Surrogate-model predictions

According to ML-predicted HSE06, the B_Si-C_i complex in α-quartz SiO2 has a pair binding energy at total charge -1 of 1.03 eV.